Values estimated by a neural network for real and hypothetical materials (not first-principles results):

With ML-DFT-r2SCAN, we obtain for Li2LaIO6 in P21/c an electron effective mass of 1.2 electron masses. With ML-DFT-r2SCAN, we obtain for Na2La3UO6F5 in C2/c an electron effective mass of 23 electron masses. Calculations on Rb9In5As8 in Ccce with ML-r²SCAN+rVV10 yield an electron effective mass of 0.17 electron masses. With ML-r²SCAN+rVV10, we obtain for GaC3NH8Cl2 in P-1 an electron effective mass of 1.0 electron masses. With ML-r²SCAN+rVV10, we obtain for Cs2NaGdN2 in Ibam an electron effective mass of 0.4 electron masses. Calculations on Hf3SbPtS3 in P1 with ML-HSE06 with spin–orbit coupling yield an electron effective mass of 0.7 electron masses. With ML-DFT-r2SCAN, we obtain for SrZnOTe in P63mc an electron effective mass of 0.20 electron masses. Calculations on La2ScSbO7 in Imma with ML-DFT-r2SCAN yield an electron effective mass of 0.6 electron masses.